Machine-learning estimates, not calculations

1. Co₂Si(100)/Bi₂Ru₂O₇(100): surrogate r²SCAN+rVV10 W_sep 3.1 J/m²
2. Ti₅Al₂C₃(0001)/Th(100): surrogate r²SCAN+rVV10 W_sep 2.7 J/m²